Predictions of a model fitted to DFT for possibly hypothetical materials:

Within ML-DFT-r2SCAN, the AlGaN2(0001)/Fe3Ge interface is found to have an interface energy of 2.5 J/m². the 4H-SiC(0001)/RhPb2 interface was studied in ML-DFT-r2SCAN, where its interface energy equals 1.2 J/m².